compound  symmetry  case  functional  formation energy [eV]
Hf5Pt2Cu3Cd3Sn2  P6_3mc  neutral Cu vacancy (V_{Cu}), Cu-rich limit  ML-r²SCAN+rVV10  1.3
BiAl(BO3)2  R-3  neutral O vacancy (V_{O}), O-rich limit  ML-r2SCAN meta-GGA  6.1
Te10Ni5O19  Immm  neutral O vacancy (V_{O}), O-rich limit  ML-r2SCAN meta-GGA  2.3
InAl2As3  Cc  neutral Al vacancy (V_{Al}), Al-rich limit  ML-r2SCAN meta-GGA  4.5